Estimates for ideal, clean interfaces

Calculations on a MnF2(110) [P42/mnm]/K2PtCl6(110) [Fm-3m] junction with ML-r2SCAN+rVV10 yield a separation work of 0.3 J m⁻².
With ML-r2SCAN+rVV10, we obtain for Fm-3m MgO(100) on C2/c Lu2SiO5(20-1) a separation work of 1 J m⁻².